Surrogate-model predictions

With ML-HSE06, we obtain for a complex of the Ga_Zr substitutional defect and a single Fe atom replacing Zr at nearest-neighbour separation in monoclinic ZrO2 (P21/c) a binding energy (positive if they attract) (Fe_Zr(-2) + Ga_Zr(-1) → Fe_Zr–Ga_Zr(-3)) of -0.16 eV. With estimated HSE06, we obtain for a nearest-neighbor pair of a Fe atom at an interstitial site and substitutional F on the C sublattice in C (Fd-3m) a binding energy (attraction positive) for F_C(0) + Fe_i(+1) → F_C–Fe_i(+1) of 3.92 eV. Calculations on a nearest-neighbor pair of a Fe_i interstitial and Sb substituting for Ga in wurtzite GaN (P63mc) with estimated HSE06 yield a binding energy associated with Sb_Ga(+2) + Fe_i(0) + e⁻ → Sb_Ga–Fe_i(+1) of 0.18 eV. Calculations on the Te_O substitutional defect paired with the B_Ga substitutional defect at nearest-neighbour distance in beta-Ga2O3 (C2/m) with surrogate HSE06 (remark: shallow levels aren't counted) yield a E(+2/0) − E_VBM of 1.76 eV. With ML-predicted HSE06, we obtain for Na in place of one Ge atom beside Ca substituting for Ge in rutile GeO2 a pair binding energy at total charge -5 of -1.98 eV. With ML-estimated HSE06, we obtain for a complex of one Li atom in place of a host Si atom and one Sn atom in place of a host Si atom at nearest-neighbour separation in α-quartz SiO2 a stabilization energy of the pair in Li_Si(-1) + Sn_Si(0) → Li_Si–Sn_Si(-1) of 1.25 eV. Calculations on He on interstitial sites in TiN (rock-salt) with ML-predicted r2SCAN yield a long-range migration barrier of 0.7 eV. With ML-estimated HSE06, we obtain for a Cr interstitial beside a Si vacancy in β-Si3N4 (remark: shallow levels aren't counted) a charge transition level (0/-1) below the conduction band minimum of 3.51 eV.